Neural-network predictions for possibly hypothetical materials.

When CaHgSnF6 (P42nm, tetragonal) is calculated with ML-r²SCAN+U, the effective mass of electrons is 1.1 m_e.
We ran ML-r²SCAN on Ba2InNpO6 (Fm-3m, cubic) and found that its effective mass of electrons is 18 m_e.
We ran ML-r²SCAN+rVV10 on Rb3Ga17As15P3 (P21/m) and found that its effective mass of electrons is 0.16 m_e.
We ran ML-r²SCAN on Ge2Si (Imma, orthorhombic) and found that its effective mass of electrons is 0.24 m_e.
We ran ML-r²SCAN on LaSmTa2O8 (P21, monoclinic) and found that its effective mass of electrons is 2.6 m_e.
We ran ML-r²SCAN+U on BaCaCoF7 (P2/c, monoclinic) and found that its effective mass of electrons is 48 m_e.
We ran ML-r²SCAN+rVV10 on Rb2PuI5Cl (I4mm, tetragonal) and found that its effective mass of electrons is 9 m_e.
We ran ML-r²SCAN+rVV10 on CsKRbLaCl6 (P-1, triclinic) and found that its effective mass of electrons is 25 m_e.
When Nb3SeI3F4 (P3m1, trigonal) is calculated with ML-r²SCAN+rVV10, the effective mass of electrons is 4 m_e.
We ran ML-r²SCAN on CaAcPH2 (R3, rhombohedral) and found that its effective mass of electrons is 0.7 m_e.
We ran ML-r²SCAN on Tl2ZnTiO4 (I-4, tetragonal) and found that its effective mass of electrons is 0.8 m_e.
We ran ML-r²SCAN+rVV10 on Pb2TiO6 (P21) and found that its effective mass of electrons is 0.3 m_e.
We ran ML-r²SCAN on FrBa2Nb3O10 (Fdd2, orthorhombic) and found that its effective mass of electrons is 0.6 m_e.
When Na4Cd3F10 (C2/c) is calculated with ML-r²SCAN, the effective mass of electrons is 0.6 m_e.
When Cs2SbH (P4/nmm, tetragonal) is calculated with ML-r²SCAN+rVV10, the effective mass of electrons is 0.4 m_e.
We ran ML-r²SCAN+U on TiCr2Ga2Fe4O15 (C2/c, monoclinic) and found that its effective mass of electrons is 7 m_e.
When UBr4F (I4/m, tetragonal) is calculated with ML-r²SCAN+rVV10, the effective mass of electrons is 16 m_e.
When CoV3Sb2(PO4)6 (P1) is calculated with ML-r²SCAN+U, the effective mass of electrons is 34 m_e.
When Pm2S3 (R-3c, rhombohedral) is calculated with ML-r²SCAN+rVV10, the effective mass of electrons is 1.1 m_e.
When AcTiNbO6 (P-1, triclinic) is calculated with ML-r²SCAN, the effective mass of electrons is 8 m_e.
When K3NiO2 (P42/mnm) is calculated with ML-r²SCAN+rVV10, the effective mass of electrons is 9 m_e.
We ran ML-r²SCAN on BaSrScInCu2S6 (P21, monoclinic) and found that its effective mass of electrons is 0.7 m_e.
We ran ML-r²SCAN+U on Ca2CrMgO6 (P21/m) and found that its effective mass of electrons is 2.7 m_e.
We ran ML-r²SCAN on Lu15BiO16Se8 (Cm, monoclinic) and found that its effective mass of electrons is 1.1 m_e.
When KCsSc2S4 (P21) is calculated with ML-r²SCAN, the effective mass of electrons is 1.4 m_e.
When Be2ZnIn3F9 (P-1) is calculated with ML-r²SCAN+rVV10, the effective mass of electrons is 0.6 m_e.
We ran ML-r²SCAN on K6WN4 (P63mc, hexagonal) and found that its effective mass of electrons is 0.6 m_e.
When CaIn2Te4 (I-4, tetragonal) is calculated with ML-r²SCAN+rVV10, the effective mass of electrons is 0.5 m_e.
When C36H34I4O4 (P-1, triclinic) is calculated with ML-r²SCAN+rVV10, the effective mass of electrons is 6 m_e.
When Ca6InAs4P (Cmce, orthorhombic) is calculated with ML-r²SCAN+rVV10, the effective mass of electrons is 0.6 m_e.
We ran ML-r²SCAN on Li3BaHoO4 (Pnma, orthorhombic) and found that its effective mass of electrons is 1.0 m_e.
We ran ML-r²SCAN+rVV10 on C12H22Cl2MgN10O6 (P-1, triclinic) and found that its effective mass of electrons is 9 m_e.